Q: What does ML-r²SCAN+rVV10 give for CsNa3Li4La8Se12S4 (Cm)?
A: The bulk modulus K is 41.5 GPa.

Q: What does ML-HSE give for rhombohedral Lu3Ta3AlCo9S18 (R3m)?
A: The predicted band gap Eg is 1.54 eV.

Q: What does ML-r²SCAN+rVV10 give for Hf(0001) on a MoB(112) substrate (remark: this method failed a lab check)?
A: The interface separation energy is 4.72 J m-2.

Q: What does ML-r²SCAN give for C and N on each other's sites in monoclinic C14H16N6O4 (P21) (charge: 0)?
A: The ΔE for site exchange of a nearby atom pair is 0.62 eV.

Q: What does ML-r²SCAN with HSE06 band edges give for the point defect Sb_Se in tetragonal zinc magnesium selenide (Zn3MgSe4) (I-42m) (defect formation energy minimized over growth conditions) (remark: further charges may be stable)?
A: The formation energy (EF = Eg/2) is 1.31 eV.

Task: estimate the ML-r²SCAN result for trigonal chromium hafnium oxide (CrHfO3) (P-31m).
Answer: bulk modulus K 163 GPa

Task: estimate the ML-r²SCAN+rVV10 result for glassy Y21.6Al13.5Ta3.5O61.4 (remark: a learned potential made the glass).
Answer: mass density 4.99 g/cm³

Task: estimate the ML-r²SCAN+rVV10 result for glassy Al26.4Te5.7Si5.7O62.3 (remark: a learned potential made the glass).
Answer: Young modulus 114 GPa